Machine-learning estimates for materials that may not exist (not first-principles results):

NpLa2Ga2 in I4/mmm, tetragonal / ML-r2SCAN / absorption of a small sphere in water (400 to 700 nm) 16 μm²/μm³
Ba2Cu2Pt3 in C2/m, monoclinic / ML-r2SCAN / absorption of a small sphere in water (400 to 700 nm) 16 μm²/μm³
LaMg2Ir2 in Cmme, orthorhombic / ML-r2SCAN / absorption of a small sphere in water (400 to 700 nm) 14 μm²/μm³
Ca2Sn5Au in Pbam, orthorhombic / ML-r2SCAN / absorption of a small sphere in water (400 to 700 nm) 12 μm²/μm³
NpTe3Se3 in P63/mmc, hexagonal / ML-r2SCAN / absorption of a small sphere in water (400 to 700 nm) 19 μm²/μm³
KCuBiAs in P4/nmm / ML-r2SCAN+rVV10 / absorption of a small sphere in water (400 to 700 nm) 28 μm²/μm³
VRe4Ge4 in Cmc21, orthorhombic / ML-r2SCAN / absorption of a small sphere in water (400 to 700 nm) 8.1 μm²/μm³
Cu2AgHg3Bi4 in P-4m2, tetragonal / ML-r2SCAN+rVV10 / absorption of a small sphere in water (400 to 700 nm) 12 μm²/μm³